Values estimated by a neural network (not simulated directly).

crystal  space group  system  method  remark  result
ErHfCuGe$_6$  I4/mmm, No. 139  Vac$_{\mathrm{Ge}}$ migration, path: the easiest  ML-r2SCAN on a learned potential's paths  -  migration barrier 0.36 eV
amorphous Si68Zn19Al13 oxide  -  -  ML-r2SCAN+rVV10  a learned potential made the glass  Young's modulus 68 GPa
TcHSeCl$_6$  P-31m, No. 162  -  ML-r2SCAN+rVV10  -  electron effective mass 4.4 electron masses
WSi$_2$/ZnTe(110) metal-semiconductor junction  -  -  ML-r2SCAN with HSE06 band edges  this method failed a lab check  electron barrier 1.16 eV
Zr$_3$Ir  Pm-3n, No. 223  -  ML-r2SCAN+rVV10  -  bulk modulus 143 GPa
NbIr/InAlAs$_2$(110) metal-semiconductor junction  -  -  ML-r2SCAN with HSE06 band edges  this method failed a lab check  electron barrier 0.44 eV
Ag2CdSnSe2S2  Fmm2  Ce on Cd's site, in the growth that favours it most  ML-r2SCAN+rVV10 with HSE06 band edges  further charges may be stable  formation energy with Fermi level in mid gap 1.57 eV
Si$_{64}$B$_{13}$C$_{11}$N$_{12}$ glass (ρ = 2.537 g/cm³)  -  -  ML-r2SCAN meta-GGA  a learned potential made the glass  static dielectric constant 17.8
two-layer ScSbS$_4$ slab  -  -  ML-r2SCAN+rVV10  this method failed a lab check  work of separation 0.259 J/m²
ZrHf/a-Al$_2$O$_3$ stack  -  -  ML-r2SCAN meta-GGA  a learned potential made the glass  unrelaxed work of separation 3.78 J/m²
MoScIr(111) slab  Pm, No. 6  -  ML-r2SCAN meta-GGA  -  work function 3.98 eV
La$_3$MnBa$_{12}$  P4/mmm, No. 123  -  ML-r2SCAN meta-GGA  -  estimated band gap 0.00 eV